ML-r²SCAN predicts that Bi₂NiZr₄ (I4/mcm) has a states at the Fermi level of 0.672 per eV per atom.

ML-r²SCAN gives LaNi2Al2B (P4/mmm) a states at the Fermi level of 0.458 per eV per atom.

ML-r2SCAN+rVV10 and r2SCAN predicts that Rh₄Sc₃YTe₄ (P-43m) has an electron Frohlich coupling of 0.300.

ML-r²SCAN predicts that Sr₂SRh₂ (Immm) has a reflectance (650 nm) of 46.0 %.